Estimated by a model fitted to DFT

formula & symmetry & case & method & remark & result \\
\hline
β-trisilicon tetranitride & - & Zr substituting for Si adjacent to a vanadium interstitial & surrogate DFT-HSE06 & shallow levels aren't counted & double donor level (2+/+) above Ev 2.08 eV \\
monoclinic ZrO2 & P21/c & Si on Zr's site next to Te on O's site & estimated DFT-HSE06 & - & pairing energy for n-type limit, EF = Ec (energy released on pairing) 1.34 eV \\
rock-salt magnesium monoxide & - & Li(Mg)–N(O) complex & estimated DFT-HSE06 & - & pairing energy for Li(Mg)[-] + N(O)[-] -> (Li(Mg)-N(O))[2-] (energy released on pairing) -0.65 eV \\
LaAlO3 & R-3c & Be migration by the interstitial mechanism, rhombohedral, charge +2 & ML-estimated DFT-r2SCAN & - & migration barrier 1.34 eV \\